crystal  space group  case  functional  remark  result
amorphous germanium-antimony-tellurium-selenium (25 at.% Ge, 5 at.% Sb, 8 at.% Te and 62 at.% Se)  -  -  ML-r2SCAN+rVV10  a learned potential made the glass  formation energy -0.16 eV/atom
Ir2RuGa3(10-13) surface  P63/mmc  -  ML-DFT-r2SCAN  -  work function 4.79 eV
Zn2In2S5  P21  -  ML-DFT-r2SCAN  -  static dielectric constant 9.3
CaY2O4  Pnma  -  ML-r2SCAN+rVV10  -  mean electron effective mass 0.85 electron masses
Np2H4S  R-3m  sulfur vacancy (Vac_S) diffusion, ion charge: 1, path: the easiest  ML-HSE06 on a learned potential's paths  -  migration barrier 2.21 eV
Co2Te14Pd3Pt2(011) surface  Imm2  -  ML-r2SCAN+rVV10  -  surface energy 0.54 J/m²
amorphous Zr18.1Ca13.2Ti6.4O62.3  -  -  ML-DFT-r2SCAN  a learned potential made the glass  static dielectric constant 19.7
Hg2AuPO4  Pbam  -  ML-DFT-r2SCAN  -  mean linear thermal expansion at 300 K 12.0 ppm/K